Within ML-r2SCAN meta-GGA, Ba5Mg3Nb2In10 [I4/mmm] is found to have an interband ε2 (0.75 eV) of 37.

Al7 F1 Mn3 O13 [F-43c] was studied in ML-r2SCAN+U shifted to the HSE06 gap, where its direct absorption at 589 nm equals 0 per μm.

La4 N2 Se3 [Pnnm] was studied in ML-r2SCAN meta-GGA, where its highest longitudinal phonon frequency at gamma equals 552 cm-1.

Mo4 Nb1 Si3 [P4/mmm] was studied in ML-r2SCAN meta-GGA, where its daylight through a 10 nm film equals 19 %.